formula  space group  system  theory  remark  result
Ba3SrSi4O12  P2/c  -  ML-DFT-r2SCAN  -  effective mass of holes 9 mₑ
amorphous SiO$_2$–HfO$_2$ dielectric stack incorporating a layer of Mo–Y–O with cation fractions of 50% Mo and 50% Y  -  -  ML-DFT-r2SCAN  a learned potential made the glass; this method failed a lab check; the HfO2 is largely crystalline  threshold voltage shift -0.26 V
barium nickel rhodium oxide Ba$_2$NiRhO$_6$  P2$_1$/c  Rh–Ni antisite pair, charge: 0  ML-r2SCAN+U  -  formation energy of a close antisite pair 1.0 eV
BaCaMgSeO6  F-43m  -  ML-DFT-HSE06  without LO-TO splitting  highest Γ-point phonon frequency 768 cm^-1
Mg7PN8  Fm-3m  -  ML-DFT-r2SCAN  -  orientation-averaged linear expansion coefficient α(300 K) 10 ×10⁻⁶ K⁻¹
F-43m CuI(111)A on Pnma PbBr2(001)  -  -  ML-r2SCAN+rVV10 with HSE06 band edges  -  VBM of CuI relative to PbBr$_2$ 2.0 eV
Ba3Bi2  P-3m1  at 300 K  ML-r2SCAN+rVV10  -  isotopically pure lattice thermal conductivity 1.0 W/m·K
amorphous La$_{0.84}$Y$_{0.16}$O$_{1.5}$  -  -  ML-DFT-r2SCAN  a learned potential made the glass  static k value 25
amorphous Al43Si34Li23 oxide  -  -  ML-DFT-r2SCAN  a learned potential made the glass  static k value 6.5
Cu (100)/WSSe monolayer (S side down) junction  -  -  ML-r2SCAN+rVV10 with HSE06 band edges  this method failed a lab check  n-type SBH 0.5 eV
Y4Nd2O9  P21/c  O vacancy  ML-DD-RSH-CAM  further charges may be stable; 4f levels left out  (+/0) CTL above the VBM 5.2 eV
barium aluminum antimonide Ba$_3$AlSb$_3$  Cmce  -  ML-r2SCAN and r2SCAN+rVV10  -  high-frequency dielectric constant ε$_∞$ 9